Estimates only: a machine-learned model predicted what each named method would give, and no value below is a calculation or measurement. Some random noise has been added.

In the case of the interface between Mo(110) and Si-ended FeSi-type CoSi(111) containing an amount of oxygen equivalent to 3/4 ML (remark: this method has passed no lab check, and failed one on pairs that react), the interfacial work of separation from ML-predicted r²SCAN+rVV10 is 1.8 J m-2.
For a film of NiAl(110) on CrB-type VB(101) with nitrogen at a dose of 8.9e14 cm^-2 at the interface (remark: this method has passed no lab check, and failed one on pairs that react), the relaxed adhesion energy (work per area to split the interface, minimized over which surface keeps the impurity) at the ML-predicted r²SCAN+rVV10 level of theory is 2.1 J m-2.
If ML-predicted r2SCAN is used for In(101)/TiSi-ended Mn5Si3-type Ti5Si3(10-11) with 9.0 atoms/nm² of chlorine between film and substrate (remark: not checked against measurements), the resulting work of separation (relaxed, with the impurity staying on whichever surface gives the lower energy) is about 0.2 J m-2.
For rhombohedral MoB2-type MoB2(10-14) covered first with an amount of chlorine equivalent to 0.83 ML and then with AgMg(110) (remark: not checked against measurements), the work of separation at the ML-predicted r2SCAN level of theory is 0.4 J m-2.
Turning to La(111) on Hf-ended aluminium diboride-type HfB2(0001) with an amount of boron equivalent to 0.83 ML between them (remark: this method has passed no lab check, and failed one on pairs that react), the ML-predicted r²SCAN+rVV10 impurity-modified work of separation amounts to 3.41 J m-2.
The ML-predicted r2SCAN result for the work of separation (relaxed separated slabs minus the joined interface, per unit area, with the impurity on its preferred side) of FeSi-type RhSi(001) coated with W(110), with silicon impurities at 1.0e15 cm⁻² at the boundary (remark: not checked against measurements) is about 2.0 J m-2.
For the work of separation for a layer of Sn(100) on a substrate of Si3N4(0001) (β-silicon nitride type) with 3.3e14 titanium atoms per square centimetre sandwiched between them (remark: this method failed its lab check), the ML-predicted r²SCAN+rVV10 value is 0.96 J m-2.
In the ML-predicted r2SCAN description of rock salt-type LiF(001) coated with Rh(111), with sulfur at 2.3 atoms per nm² at the boundary (remark: not checked against measurements), the film-substrate work of separation (including relaxation, with the impurity remaining on the surface where it is more stable) is 0.1 J m-2.
Question: For Pt(111) on rhombohedral trifluoride-type AlF3(01-12) with titanium at a dose of 1.2e15 cm^-2 where the two meet (remark: not checked against measurements), what is the relaxed separation energy per unit area in ML-predicted r2SCAN? Answer: 0.7 J m-2.
Estimated relaxed adhesion energy (work per area to split the interface, minimized over which surface keeps the impurity) for an overlayer of Cr(110) on C-ended tungsten carbide-type WC(0001) with nitrogen at an areal density of 7.5 nm^-2 at the buried interface (remark: this method has passed no lab check, and failed one on pairs that react) (ML-predicted r²SCAN+rVV10): about 4.5 J m-2.
Method: ML-predicted r2SCAN; property: relaxed separation work (lower of the values for leaving the impurity on the film or on the substrate); structure: AgMg(110) on Si-ended 312 MAX-type Ti3SiC2(0001) with 9.0 atoms/nm² of boron trapped beneath the film (remark: not checked against measurements); value: about 1.48 J m-2.
